Provenance: each value below was estimated by a machine-learned model emulating the named method, and none was calculated or measured. Some random noise has been added.

ML-HSE06 | interstitial S as a nearest neighbour of the Ag-on-Ge substitution in SiGe, ordered as zinc blende (the real alloy is random) | complex binding energy (sum of the two neutral formation energies minus that of the neutral pair) | 1.34 eV
With the ML-r2SCAN functional, the interfacial work of separation (both surfaces relaxed, impurity retained by the one that binds it more strongly) for an interface holding B at 1.07 monolayer coverage between Ag(001) and tetragonal zirconia-type ZrO2(101) (remark: not checked against measurements) works out to 1.0 J/m2.
As for TiAl(101) on tetragonal zirconia-type HfO2(101) with P impurities at 1.3e15 cm⁻² trapped beneath the film (remark: not checked against measurements), the work of separation (relaxed separated slabs minus the joined interface, per unit area, with the impurity on its preferred side) with ML-r2SCAN comes out at about 0.1 J/m2.
The entry for pseudobrookite-type Ta3N5(110) covered first with Si impurities at 2.7e14 cm⁻² and then with Mo(110) (remark: not checked against measurements) records the ML-r2SCAN relaxed work of separation (cost per unit area of detaching the film, with the impurity on the more favourable face) as 1.7 J/m².
The ML-r2SCAN functional places the separation energy per unit area (after relaxation, impurity kept on the side that minimizes the energy) for the Au(111)/Ta-ended ε-Fe2N-type Ta2N(0001) interface with O at 0.62 monolayer coverage (remark: not checked against measurements) at about 0.72 J/m2.
For the segregation energy (negative when the best interface site is more stable than a site inside the semiconductor) for the Bi_Si substitutional defect where YGa6 (relaxed from COD 1523759) meets Si(001) (remark: an idealized interface), the ML-r2SCAN value is about -0.6 eV.
ML-HSE06 binding energy (energy released when two neutral defects form a neutral pair) for interstitial Cu in the first coordination shell of the Se-on-O substitution in BeO (P63mc): 0.4 eV.
Within the ML-r2SCAN approximation, the relaxed work of separation (cost per unit area of detaching the film, with the impurity on the more favourable face) for TiAl(101) in contact with TaB(111) (CrB structure) across an interface containing O at a dose of 1.0e15 cm^-2 (remark: not checked against measurements) takes the value 1.3 J/m2.
For substitutional Ni on the Zr site with the Ni_i defect as its nearest neighbour in ZrO2, the neutral binding energy (referenced to the two isolated neutral defects, positive if pairing is favoured) at the ML-HSE06 level of theory is 4.8 eV.
The ML-HSE06 data give the binding energy (energy released when two neutral defects form a neutral pair) for the nearest-neighbour configuration of Cu substituting for Mg and an interstitial Li atom in rock-salt MgO as 6.3 eV.
The work of separation (relaxed separated slabs minus the joined interface, per unit area, with the impurity on its preferred side) obtained with ML-r2SCAN for the interface between Mg(0001) and B-ended aluminium diboride-type ScB2(11-21) containing Cl at 2/3 monolayer coverage (remark: not checked against measurements) is about 2.0 J/m².
For a cluster of three B and one S substituted next to a vacancy in Si (Fd-3m), ML-HSE06 gives the total complex binding energy (summed formation energies of the neutral constituents minus that of the neutral cluster) as about 5.36 eV.
The ML-HSE06 data give the complex binding energy (sum of the two neutral formation energies minus that of the neutral pair) for GaN (P63mc) containing the C_N substitutional defect and the Ag_Ga substitutional defect as nearest neighbours as about 0.8 eV.
Note on Mg on the Zr sublattice immediately neighbouring substitutional Bi on the O site in ZrO2 (remark: all defects neutral): defect-defect binding energy with ML-HSE06 is about 4.09 eV.
In this work, the relaxed separation energy per unit area for a layer of W(110) on a substrate of B-ended aluminium diboride-type HfB2(0001) with H at 0.33 monolayer coverage sandwiched between them (remark: not checked against measurements) at the ML-r2SCAN level is about 4.1 J/m2.
The interface segregation energy (lowest-energy interface site minus semiconductor bulk site) for the N_i defect in the interfacial region of RhO2/SiGe(001) (remark: an idealized interface), according to ML-r2SCAN, is -2.3 eV.
